Machine-learning estimates, not calculations

ZnO (space group P63mc), interstitial Co diffusion, wurtzite, charge +1 / ML-estimated HSE06 / migration barrier 0.76 eV
rock-salt MgO, Cu_i, q = +2 / ML-r2SCAN / migration barrier 0.96 eV
TiO2 (space group P42/mnm), +3 state of P_int, rutile / ML-HSE06 / migration barrier 1.45 eV
bixbyite Y2O3, Ti_Y with a neighbouring V_Y with charge -3 / ML-r2SCAN / long-range migration barrier 2.72 eV
HfO2, Ru(i) [+4], monoclinic / ML-estimated r2SCAN / energy barrier for diffusion (excluding formation) 3.24 eV
zinc-blende BAs, interstitial Cr atom [+1] / estimated HSE06 / migration barrier 2.13 eV
BN (space group P63/mmc), interstitial germanium diffusion, hexagonal, charge +1 / ML-estimated r2SCAN / hopping barrier for long-range diffusion 0.25 eV
MoS2, mobile interstitial H, q = -1, bulk 2H / ML-predicted r2SCAN / migration enthalpy 0.71 eV
orthorhombic Si2N2O, As_N + V_N complex with charge +3 / ML-r2SCAN / migration barrier 3.69 eV
fcc Ag, vacancy-assisted Te on Ag sites (with V_Ag) / ML-r2SCAN / migration barrier 0.76 eV
CoSi2 (space group Fm-3m), Be on Si moving with a neighbouring V_Si, fluorite-type / ML-estimated r2SCAN / migration enthalpy 1.58 eV
C (space group Fd-3m), As migration by the interstitial mechanism, diamond-cubic, charge -1 / ML-predicted HSE06 / migration energy 4.15 eV
Si3N4, N-site Ga with an adjacent N vacancy, q = -1, β-phase / ML-r2SCAN / kinetic barrier to long-range diffusion 4.51 eV
YOF (space group R-3m), Fe on the Y site paired with a Y vacancy carrying total charge -4, rhombohedral / estimated r2SCAN / migration energy 2.79 eV
tetragonal ZrO2, Co interstitial with charge +2 / surrogate HSE06 / migration enthalpy 2.26 eV
CaF2, Nb on the Ca site paired with a Ca vacancy carrying total charge -1, fluorite-type / ML-r2SCAN / migration barrier 2.8 eV
SiC, Ba_C–V_C complex, q = 0, 4H / ML-r2SCAN / activation energy for migration 4.85 eV
Ge (space group Fd-3m), P_i(+3), diamond-cubic / surrogate HSE06 / hopping barrier for long-range diffusion 1.31 eV
LaAlO3 (space group R-3c), migration of interstitial germanium, rhombohedral, charge 0 / ML-estimated r2SCAN / migration barrier 1.09 eV
wurtzite BeO, Zr on the Be site paired with a Be vacancy with charge -2 / ML-r2SCAN / rate-limiting migration barrier 2.37 eV
zinc-blende ZnTe, Ru on interstitial sites in charge state 0 / ML-predicted HSE06 / energy barrier for diffusion (excluding formation) 0.9 eV
AlN (space group P63mc), interstitial Mn diffusion, wurtzite, charge 0 / ML-r2SCAN / migration barrier 1.2 eV
SrTiO3, interstitial P with charge +1, tetragonal / estimated r2SCAN / migration barrier 1.24 eV
GaN, O substituting N and migrating via a N vacancy in charge state 0, wurtzite / ML-r2SCAN / migration barrier 4.35 eV